| Compound | Space group | Functional | Longitudinal sound velocity v_L [km/s] |
|---|---|---|---|
| LaSc3Ag2 | P6/mmm | ML-r2SCAN | 4.13 |
| NiAl2TeO6 | C2/c, No. 15 | ML-r2SCAN | 6.57 |
| Ho3SnN | Pm-3m, No. 221 | ML-r2SCAN | 4.32 |
| Ce4AsSe3 | Cmmm, No. 65 | ML-r2SCAN+rVV10 | 4.32 |
| MgScCeS4 | Imma, No. 74 | ML-r2SCAN | 5.48 |
| La8Sn5As | I-4 | ML-r2SCAN | 3.64 |
| CaMn2Cr2Cl12 | C2/m, No. 12 | ML-r2SCAN+U+rVV10 | 3.72 |
| VMoMn4 | F-43m, No. 216 | ML-r2SCAN | 5.47 |
| Sr2CuAsO | P21/m, No. 11 | ML-r2SCAN+rVV10 | 4.69 |
| FeMoIrSi | F-43m, No. 216 | ML-r2SCAN | 5.68 |
| La6CrGe2Se14 | P1, No. 1 | ML-r2SCAN | 3.93 |
| Zr3PbS | Cmcm, No. 63 | ML-r2SCAN | 4.66 |
| MnSeO4·5H2O | P-1, No. 2 | ML-r2SCAN+U | 4.66 |
| DyThTe | Cmmm, No. 65 | ML-r2SCAN | 3.46 |
| HfSnGa5 | P4/mmm, No. 123 | ML-r2SCAN | 3.62 |
| Ca4MgIr2 | R-3m, No. 166 | ML-r2SCAN | 3.69 |